Estimates for ideal, clean interfaces

formula; functional; remark; separation work [J m-2]
Ru7B3(10-10) (P63mc)/CdS(11-20) (P63mc) junction; ML-predicted r2SCAN+rVV10; this method failed a lab check: work of separation; 1.7